Properties predicted by machine learning for real and hypothetical materials.

We ran ML-r2SCAN meta-GGA on a single Fe ↔ Th site swap in Fe4ThSb12 in Im-3, no. 204 (charge: 0) and found that its total energy change on exchanging the positions of two nearby atoms is 4.67 eV.
When Ag3Rb2Cl5 in C2/m, no. 12 is calculated with ML-r2SCAN+rVV10, the valence-band hole effective mass is 2.05 m₀.
We ran ML-r2SCAN+rVV10 on Rb3CsCl4 in P-42m, no. 111 and found that its average electron effective mass is 0.44 m₀.
When amorphous In27.9Sn4.7Si3.9Zn2.3O61.2 is calculated with ML-r2SCAN+rVV10 (remark: a learned potential made the glass), the tensile modulus is 105 GPa.
We ran ML-r2SCAN+rVV10 with HSE06 band edges on monolayer ZrSe2 on Tl(10-10) (remark: this method failed a lab check) and found that its φ_Bn is 0.21 eV.
We ran ML-r2SCAN meta-GGA on the amorphous HfO2–crystalline AlIr interface, with 4.5 interfacial O atoms per nm² (remark: a learned potential made the glass; this method failed a lab check) and found that its WF_eff is 4.48 eV.
When Ba on Pd's site in Eu2PdH4 in Pnma is calculated with ML-HSE06 hybrid DFT (remark: further charges may be stable), the E(0/+1) - E_VBM is 1.16 eV.
When TlLiS (010) in Amm2, no. 38 is calculated with ML-RPBE, the DFT (RPBE) adsorption energy for O* is 1.41 eV.